{"compound": "(3 1 0) cubic TlSc3N surface", "space_group": "Pm-3m, no. 221", "method": "ML-RPBE", "RPBE adsorption energy of O [eV]": -3.33}
{"compound": "(1 1 1) cubic AgRu4Tb surface", "space_group": "F-43m, no. 216", "method": "an ML model of the study of adsorption in HSE06+D4 (starting from r2SCAN's structures)", "HSE06+D4 adsorption energy of hydrogen [eV]": -0.92}
{"compound": "(21-31) rhombohedral Ti3La4 surface", "space_group": "R-3c, no. 167", "method": "ML-RPBE", "RPBE adsorption energy of N [eV]": -2.58}
{"compound": "(1 0 0) orthorhombic In2NiPr surface", "space_group": "Cmcm, no. 63", "method": "an ML model of the study of adsorption in HSE06 (starting from r2SCAN's structures)", "ΔE_ads(CO) at the HSE06 level [eV]": -1.83}
{"compound": "(1 1 0) orthorhombic Ta4BS8 surface", "space_group": "Pbam, no. 55", "method": "ML-RPBE", "RPBE adsorption energy of H [eV]": -0.06}
{"compound": "(0001) rhombohedral AgIr3Sc4 surface", "space_group": "R-3m, no. 166", "method": "ML-r²SCAN", "E_ads(H) from r2SCAN [eV]": -0.77}
{"compound": "tetragonal TiAs (titanium arsenide)", "space_group": "P4/nmm, no. 129", "system": "(1 1 0) surface plane", "method": "ML-RPBE", "RPBE adsorption energy of H [eV]": -0.09}
{"compound": "(0 0 1) orthorhombic Al5ZnPd6 surface", "space_group": "Immm, no. 71", "method": "ML-RPBE", "RPBE adsorption energy of H [eV]": -0.06}
{"compound": "tetragonal Fe2CrO4 (chromium ferrite)", "space_group": "P41, no. 76", "system": "(1 0 0) surface plane", "method": "an ML model of the study of adsorption in HSE06 (starting from r2SCAN's structures)", "ΔE_ads(OH) at the HSE06 level [eV]": -0.63}
{"compound": "(1 0 0) monoclinic Au4CuTi3Zn4 surface", "space_group": "Pm, no. 6", "method": "ML-r²SCAN", "E_ads(F) from r2SCAN [eV]": -1.77}
{"compound": "(2 1 0) cubic HgCuSb surface", "space_group": "F-43m, no. 216", "method": "ML-RPBE", "RPBE adsorption energy of N [eV]": 1.89}
{"compound": "(0 0 1) tetragonal CoRh2Sc2 surface", "space_group": "I4/mmm, no. 139", "method": "ML-RPBE", "RPBE adsorption energy of S [eV]": -2.62}
{"compound": "Y2Te3O12", "space_group": "Cmm2", "system": "(110) surface", "method": "ML-BEEF-vdW, on RPBE's structures", "OH adsorption energy (BEEF-vdW) [eV]": 1.06}
{"compound": "(1 0 0) monoclinic S4C2N surface", "space_group": "C2/m, no. 12", "method": "an ML model of the study of adsorption in HSE06 (starting from r2SCAN's structures)", "H adsorption energy (HSE06) [eV]": -0.01}
{"compound": "Pd2SiSb", "space_group": "P21/m", "system": "(001) surface", "method": "ML-RPBE", "RPBE adsorption energy of C [eV]": 3.90}
{"compound": "(1 0 1) tetragonal Ru2In5Nb3Hf10 surface", "space_group": "I4/m, no. 87", "method": "ML-r²SCAN", "E_ads(N) from r2SCAN [eV]": -2.99}